Calculated results with some random noise added

## 4H-carborundum, C_i–Al_Si center
approximate HSE results
complex binding energy (energy cost of separating the pair) for (Al_Si–C_i)^{+1} from Al_Si^{-1} + C_i^{+2}: 0.87 eV

## monoclinic HfO2 (space group P21/c), Lu on Hf's site next to Ta on Hf's site
approximate HSE results
complex binding energy (energy cost of separating the pair) for E_F at midgap: 0.21 eV

## monoclinic gallia, V_O–S_O center
approximate HSE results
complex binding energy (energy cost of separating the pair) for (S_O–V_O)^{+4} from S_O^{+2} + V_O^{+2}: -0.51 eV

## alpha-aluminium oxide (space group #167), Hf_Al–F_O center
approximate HSE results
remark: some electrons of F_O–Hf_Al(-4) may be the host's own; some electrons of Hf_Al(-2) may be the host's own
complex binding energy (energy cost of separating the pair) for E_F at the CBM: 3.17 eV

## Si (elemental silicon), Te_Si–Sb_Si center
approximate HSE results
complex binding energy (energy cost of separating the pair) for (Sb_Si–Te_Si)^{+1} from Sb_Si^{+1} + Te_Si^{0}: 0.09 eV

## AlN (aluminium nitride), V_N–Li_Al center
approximate HSE results
complex binding energy (energy cost of separating the pair) for (Li_Al–V_N)^{-1} from Li_Al^{-2} + V_N^{+1}: 2.48 eV

## zircon (ZrSiO4), H_i–F_O center
approximate HSE results
remark: the host may rearrange around F_O(-1)
complex binding energy (energy cost of separating the pair) for Fermi level at the host's own trapped electron's level: 0.2 eV